Machine-learning estimates, not calculations

Crystal & System & Method & Binding energy (positive if they attract) (Cd_Si(0) + Cd_Si(+1) → Cd_Si–Cd_Si(+1)) [eV] \\
\hline
hafnon, HfSiO4 & Cd_Si-Cd_Si pair & estimated HSE06 & 0.73 \\